amorphous (SnO$_2$)$_{0.343}$(ZnO)$_{0.331}$(WO$_3$)$_{0.221}$(In$_2$O$_3$)$_{0.105}$ / ML-r2SCAN+rVV10 (remark: a learned potential made the glass) / Young's modulus 93 GPa
amorphous SiO2/HfO2 with an oxide layer of 75% Yb and 25% Eu / ML-r2SCAN (remark: a learned potential made the glass; this method failed a lab check; the HfO2 is largely crystalline) / threshold shift -0.302 V
garnet-type Ca$_3$Zn$_3$Te$_2$O$_{12}$, bismuth replacing zinc, optimal growth conditions for forming the defect / ML-r2SCAN with HSE06 band edges (remark: further charges may be stable) / formation energy with Fermi level in mid gap 0.80 eV
Be$_3$Al$_2$Ga$_4$Se$_{12}$ (space group P2$_1$3) / ML-r2SCAN / electronic permittivity by r2SCAN 6.28